Rough figures, taken from calculations and perturbed at random

α-quartz GeO2 [P3121], F on O's site next to Y on Ge's site by approximate hybrid DFT (HSE06) (remark: Y_Ge can rearrange into a lower defect) -> binding energy (positive if they attract) (F_O(-1) + Y_Ge(-1) → F_O–Y_Ge(-2)) 0.21 eV
wurtzite AlN [P6₃mc], Mg_{Al}–V_{N} pair by approximate hybrid DFT (HSE06) -> binding energy (positive if they attract) (Mg_Al(-1) + v_N(+1) → Mg_Al–v_N(0)) 1.51 eV
baddeleyite (ZrO₂), Ca_{Zr}–N_{O} pair by approximate hybrid DFT (HSE06) (remark: Ca_Zr–N_O(-1) has rearranged away from the named sites; the host may rearrange around Ca_Zr–N_O(-1)) -> binding energy (positive if they attract) (Ca_Zr(-2) + N_O(+1) → Ca_Zr–N_O(-1)) 1.18 eV
HfSiO4 [I41/amd], Ti on Hf's site next to interstitial H by approximate hybrid DFT (HSE06) -> binding energy (positive if they attract) (Ti_Hf(-1) + H_i(-1) → Ti_Hf–H_i(-2)) -0.46 eV
m-HfO₂, Al_{Hf}–Ca_{Hf} pair by approximate hybrid DFT (HSE06) (remark: the host may rearrange around Al_Hf–Ca_Hf(0); the host may rearrange around Ca_Hf(0)) -> binding energy (positive if they attract) (Al_Hf(0) + Ca_Hf(0) → Al_Hf–Ca_Hf(0)) 1.21 eV
α-quartz SiO₂ [P3₂21], As_{Si}–S_{O} pair by approximate hybrid DFT (HSE06) -> binding energy (positive if they attract) (Fermi level at the conduction band's bottom) 1.37 eV
zinc-blende GaAs [F-43m], Si on As's site next to Si on Ga's site by approximate hybrid DFT (HSE06) -> binding energy (positive if they attract) (Fermi level at the valence band's top) 0.59 eV
BN [F4̄3m], Mg_{B}–Hᵢ pair by approximate hybrid DFT (HSE06) -> binding energy (positive if they attract) (Fermi level at the valence band's top) 1.14 eV
ordered Hf₀.₅Zr₀.₅O₂ [Pc], La_{Zr}–Hᵢ pair, an ordered alloy by approximate hybrid DFT (HSE06) (remark: the host may rearrange around La_Zr–H_i(+2); the host may rearrange around La_Zr(+1)) -> binding energy (positive if they attract) (La_Zr(+1) + H_i(+1) → La_Zr–H_i(+2)) -0.05 eV
monoclinic Ga₂O₃, Al_{Ga}–Sn_{Ga} pair by approximate hybrid DFT (HSE06) -> binding energy (positive if they attract) (between neutral defects) 0.39 eV
4H-SiC [P63mc], F on C's site next to Mg on Si's site by approximate hybrid DFT (HSE06) -> binding energy (positive if they attract) (F_C(+3) + Mg_Si(-2) → F_C–Mg_Si(+1)) 4.43 eV
diamond cubic Si [Fd3̄m], B_{Si}–Ga_{Si} pair by approximate hybrid DFT (HSE06) -> binding energy (positive if they attract) (Fermi level at the valence band's top) 0.32 eV